Machine-learning estimates, not calculations

We ran surrogate r²SCAN+rVV10 on the silver gallium sulfide (110)/RbTmO₂ (101̄1) interface and found that its ideal work of separation is 0.83 J/m2. We ran surrogate r²SCAN+rVV10 on P63mc GaN(11-20) on P-4m2 Ga2AsP(100) [zincblende (110)] and found that its ideal work of separation is 1.36 J/m2. We ran surrogate r²SCAN+rVV10 on the Ti₅Te₄ (110)/lead chlorofluoride (001) interface (remark: this method failed a lab check: work of separation) and found that its ideal work of separation is 0.27 J/m2. We ran surrogate r²SCAN+rVV10 on Fm-3m Ca(111) on P63/mmc La(0001) and found that its ideal work of separation is 1.39 J/m2.